Surrogate-model predictions

Crystal, Method, Remark, Result
P-3m1 Co2AlSi2(01-11) on Cmcm ScSi(010), surrogate r²SCAN+rVV10, -, separation work 2.32 J m-2
ZnSb₂O₆ (100) (P4₂/mnm)/Mg₂NF (001) (I4₁/amd), surrogate r²SCAN+rVV10, -, separation work 1.21 J m-2
Pnma Fe3C(110) on P63/mmc Tc(0001), surrogate r²SCAN+rVV10, -, separation work 4.83 J m-2
SrO (100) (Fm3̄m)/CdS (100) (F4̄3m), surrogate r²SCAN+rVV10, -, separation work 0.84 J m-2
film of Ce (111) on monazite-structured LaPO₄ (010), surrogate r²SCAN+rVV10, this method failed a lab check: a work of adhesion's change between two substrates, ideal work of separation (W_sep) 0.99 J m-2
LaSe (100) (Fm3̄m)/AuSn₄ (110) (Ccce), surrogate r²SCAN+rVV10, -, separation work 1.45 J m-2
ScPd₃ (110) (Pm3̄m)/BaZrN₂ (001) (P4/nmm), surrogate r²SCAN+rVV10, this method failed a lab check: work of separation, separation work 1.58 J m-2
LaN (100) (Fm3̄m)/BaF₂ (111) (Fm3̄m), surrogate r²SCAN+rVV10, -, separation work 0.65 J m-2
Pm-3m Ti3AlN(110) on Fm-3m Al(110), surrogate r²SCAN+rVV10, -, separation work 4.51 J m-2
P63/mmc Zr(10-10) on P6/mmm SrPd5(11-21), surrogate r²SCAN+rVV10, -, separation work 4.03 J m-2
P6/mmm La10Si8O3(10-10) on P4/mmm PdHg(110), surrogate r²SCAN+rVV10, -, separation work 2.05 J m-2
I-42d MgGeAs2(001) on C2/c Li3TaO4(001), surrogate r²SCAN+rVV10, -, separation work 0.67 J m-2